Rough figures, taken from calculations and perturbed at random

[approximate HSE06] monoclinic HfO2, Mg–Y complex (Mg_Hf–Y_Hf): complex binding energy (Mg_Hf′′ + Y_Hf′ -> (Mg_Hf-Y_Hf)′′′, energy cost of separating the pair) = -0.56 eV